Machine-learning estimates, not calculations

* baddeleyite-type hafnia, complex formed by Zr at the Hf position and an O antisite on the Hf site: ML-HSE06 (remark: shallow levels aren't counted) ε(2-/3-) − Ev 4.27 eV
* m-zirconium dioxide, complex formed by C at the O position and Ag at the Zr position: surrogate HSE06 (remark: shallow levels aren't counted) ε(3-/5-) − Ev 3.95 eV